These calculated values have been blurred a little, so none is exact

1. Y3Al5O12 [Ia-3d], interstitial Ge (Ge_i) diffusion, garnet, q=+4: approximate r2SCAN (remark: r2SCAN's barrier changed by -0.59 eV from the smaller supercell to the larger, so it may not be converged in the cell's size; In r2SCAN a form with the displaced host atom further from the guest, or the host further rearranged, lies up to 0.6 eV below the lowest compact form) E_m (3D) 1.1 eV
2. ZrSiO4 [I4_1/amd], interstitial He (He_i) diffusion, zircon-type, q=0: approximate r2SCAN migration energy barrier along the [0 0 1] direction 0.18 eV
3. GaP [F-43m], interstitial B (B_i) diffusion, zinc-blende, q=-1: approximate r2SCAN E_m (3D) 0.76 eV
4. InGaZnO4 [P2/m], interstitial Sn (Sn_i) diffusion, ordered crystalline, q=+2: approximate r2SCAN (remark: r2SCAN's barrier changed by -0.48 eV from the smaller supercell to the larger, so it may not be converged in the cell's size; In r2SCAN a form with the displaced host atom further from the guest, or the host further rearranged, lies up to 0.3 eV below the lowest compact form) migration energy barrier along the [0 1 0] direction 1.39 eV
5. HfO2 [P21/c], As migration by the interstitial mechanism, monoclinic, charge -1: approximate HSE06 migration energy barrier E_m parallel to the (1 0 0) plane 1.69 eV
6. AlN [P6_3mc], Al-vacancy-assisted migration of Al-site Si, wurtzite, q=-2: approximate r2SCAN migration energy barrier E_m parallel to the (0 0 1) plane 2.83 eV
7. In2O3 [Ia-3], interstitial Mg (Mg_i) diffusion, bixbyite, q=+2: approximate HSE06 E_m (3D) 1.53 eV
8. Al2O3 [R-3c], Al-vacancy-assisted migration of Al-site In, corundum, q=-3: approximate r2SCAN E_m (3D) 2.29 eV
9. Ti [P6_3/mmc], interstitial B (B_i) diffusion, hcp: approximate r2SCAN migration energy barrier E_m parallel to the (0 0 1) plane 1.32 eV
10. SrTiO3 [I4/mcm], interstitial Al (Al_i) diffusion, tetragonal, q=+3: approximate HSE06 E_m (3D) 0.21 eV
11. NiSi2 [Fm-3m], Ni-vacancy-assisted migration of Ni-site In, fluorite-type: approximate r2SCAN (remark: In r2SCAN the search met a form with two or more host atoms on other elements' sites, 3.3 eV under the path's top) E_m (3D) 3.99 eV
12. Si2N2O [Cmc21], Mn migration by the interstitial mechanism, orthorhombic, charge +2, unpaired electrons: 5: approximate HSE06 migration energy barrier along the [0 0 1] direction 0.63 eV
13. GeO2 [P3_121], interstitial N (N_i) diffusion, α-quartz, q=+3: approximate r2SCAN migration energy barrier along the [0 0 1] direction 0.96 eV
14. LiTaO3 [R3c], Ru migration by the interstitial mechanism, rhombohedral, charge +4, unpaired electrons: 2: approximate HSE06 (remark: In r2SCAN the search met a form with two or more host atoms on other elements' sites, 1.9 eV under the path's top) E_m (3D) 3.12 eV
15. LaAlO3 [R-3c], interstitial P (P_i) diffusion, rhombohedral, q=-1: approximate r2SCAN (remark: r2SCAN's barrier changed by -0.32 eV from the smaller supercell to the larger, so it may not be converged in the cell's size) E_m (3D) 1.13 eV
16. GaSb [F-43m], interstitial C (C_i) diffusion, zinc-blende, q=0: approximate r2SCAN E_m (3D) 0.02 eV